ML-r2SCAN gives TlNbO$_4$ (thallium niobium oxide) (P2/c) a bulk modulus of 148 GPa.
ML-HSE06 + SOC gives the junction between AlAs$_{0.8125}$P$_{0.1875}$ and In$_{0.0625}$Al$_{0.9375}$As on a (001) In$_{0.3}$Ga$_{0.7}$As substrate (remark: this method failed a lab check) an electron barrier from the first layer into the second of 0.2 eV.
ML-r²SCAN+rVV10 with HSE06 band edges gives Pca21 HfO2(110) on I4/mmm Sr2TiO4(001) a valence offset (film less substrate) of -0.2 eV.
ML-r²SCAN+rVV10 with HSE06 band edges predicts that PdTe(10$\bar{1}$0)/LaCuOSe(101) (remark: this method failed a lab check) has an electron barrier of 2.2 eV.
ML-r²SCAN+rVV10 with HSE06 band edges gives TiN(100)/BaO(100) (remark: this method failed a lab check) an electron barrier of 0.0 eV.
ML-r2SCAN predicts that Sc$_{0.54}$Ta$_{0.36}$Al$_{0.07}$La$_{0.03}$O$_{1.86}$ glass (remark: a learned potential made the glass) has a predicted gap with tail states of 3.9 eV.
ML-r2SCAN predicts that C$_{24}$H$_{26}$CuO$_4$ (P$\bar{1}$) has a mean linear thermal expansion at 300 K of 21 ppm/K.
ML-r²SCAN+rVV10 predicts that KTl$_2$NbS$_4$ (potassium thallium niobium sulfide) (Pmn2$_1$) has an electron effective mass of 1.7 electron masses.
ML-r2SCAN predicts that a-SiO$_2$ covered by Ru$_3$Ta (remark: a learned potential made the glass) has a unrelaxed work of separation of 1.2 J/m².
ML-r²SCAN+rVV10 predicts that GeTe$_2$Se$_2$ (P3$_1$) has a formation energy of -0.1 eV per atom.
ML-r²SCAN+rVV10 gives the (010) V$_4$O$_2$F$_{10}$ surface (P$\bar{1}$) an ionization energy of 6.4 eV.
ML-r²SCAN+rVV10 predicts that the (001) surface of AsON (I212121) has a surface energy of 1.0 J/m².
ML-r²SCAN+rVV10 gives the (100) face of Sr$_6$PdO$_8$ (strontium palladium oxide) (Fm$\bar{3}$m) a surface energy of 0.8 J/m².
ML-r²SCAN+U predicts that Mg$_3$Na$_5$Sb$_2$O$_{10}$ (P1) has an electronic permittivity of 3.3.
ML-r2SCAN gives Te$_{0.97}$S$_{0.03}$ glass (remark: a learned potential made the glass) a static dielectric constant of 39.
ML-r²SCAN+U predicts that the (0001) Zn$_2$Ge$_3$O$_8$ surface (P$\bar{3}$) (from the bulk band edges) has an ionization energy of 6.9 eV.